Q: What does ML-RPBE give for a (111)-oriented C2O7Tl2 surface (Fd-3m, No. 227)?
A: The adsorption energy of Cl by RPBE is 0.82 eV.

Task: estimate the ML-r2SCAN result for the (10-13) surface plane of Hf-Ti-Ag compound HfTiAg (P63/mmc, No. 194).
Answer: surface energy 1.77 J/m2

Task: estimate the ML-DD-r²SCANH with spin-orbit coupling result for Cu7(CN2)6(OH)I (Cm, No. 8).
Answer: estimated band gap 2.14 eV

Task: estimate the ML-r²SCAN+rVV10 with HSE06 band edges result for the WSe2(0001)/LiCoO2(10-14) interface, fit 2.
Answer: valence offset (film less substrate) 1.23 eV

Q: What does ML-r²SCAN+rVV10 give for the (011) surface of La3GaTe2 (Fddd)?
A: The surface energy is 0.82 J/m2.

Task: estimate the ML-r2SCAN result for CoCr9Fe2Mn2V10 (P4/mmm, No. 123).
Answer: bulk modulus 126 GPa

Task: estimate the ML-r²SCAN, quasi-harmonic to first order result for Ga2GePo (P6322, No. 182).
Answer: mean linear thermal expansion at 300 K by r2SCAN 9.2 10⁻⁶/K

Task: estimate the ML-r²SCAN+rVV10 result for amorphous La75Ti14Hf11 oxide (remark: a learned potential made the glass).
Answer: formation energy -3.69 eV/atom

Q: What does an ML model of a dielectric-dependent hybrid + spin-orbit coupling give for the β-(Al0.125Ga0.875)2O3/β-Al2O3 heterojunction (substrate: β-Al0.25Ga1.75O3(010)) (remark: this method failed a lab check)?
A: The hole barrier from the first layer into the second is 0.17 eV.

Task: estimate the ML-HSE06 on a learned potential's paths result for Li migration by the vacancy mechanism in LiB4O6F (C2) (charge: 1, path: the easiest).
Answer: migration barrier 0.86 eV

Task: estimate the ML model of a dielectric-dependent hybrid + spin-orbit coupling result for the Ba0.5Pb0.5TiO3/PbHfO3 heterojunction (substrate: BaZr0.5Sn0.5O3(001)) (remark: this method failed a lab check).
Answer: electron barrier from the first layer into the second 0.91 eV

Task: estimate the ML-r2SCAN result for an Al/AlP(110) stack.
Answer: interface energy 1.04 J/m²

Q: What does ML-r2SCAN give for the (110) surface of ZnGa4Bi5 (Amm2)?
A: The work function is 4.17 eV.

Q: What does ML-r²SCANh give for Sr14ZnCdO16 (strontium zinc cadmium oxide) (Fm-3m, No. 225) (remark: without LO-TO splitting)?
A: The highest zone-center phonon is 471 cm-1.

Q: What does ML-r2SCAN give for Al5PdPt6Tc3Ti2 (Pbam, No. 55)?
A: The estimated band gap is 0.00 eV.

Task: estimate the ML-r²SCAN+rVV10 result for the (010) surface plane of La2SnO (lanthanum tin oxide) (Cmcm, No. 63).
Answer: surface energy 0.77 J/m2